Approximate values: calculated results with some random noise added.

We consider the Ge (111)/CoSn$_2$ interface (remark: this method failed its lab check), for which the approximate r2SCAN with HSE06 band edges hole barrier is about 0.8 eV.
The approximate r2SCAN meta-GGA number for the segregation energy per defect of a Σ11(332) grain boundary in Cu with P in hole 1 is -0.29 eV.
The hole barrier from the first layer into the second obtained with approximate HSE06 + SOC for AlSb$_{0.0625}$P$_{0.9375}$/GaP (substrate: Al$_{0.875}$Ga$_{0.125}$P(110)) is -0.15 eV.
Note on Al on La's site next to Si on La's site in hexagonal La2O3 (P-3m1): transition level above valence band (+2/+1) with approximate r2SCAN meta-GGA is about 0.24 eV.
Method: approximate r2SCAN meta-GGA; property: energy relative to the main interface site (in place of Al, in the first atomic layer of In0.5Al0.5As); structure: magnesium incorporated on aluminum, gallium or indium sites at the interface between In$_{0.5}$Al$_{0.5}$As and the In$_{0.5}$Ga$_{0.5}$As(001) substrate (1.44×10¹⁴ per cm²); value: 0.04 eV.
Using approximate r2SCAN meta-GGA, we find that the upper bound on the migration barrier (in all three dimensions) for vacancy-mediated Hf diffusion on the Al sublattice in corundum alumina (q = -2) is about 2.66 eV.
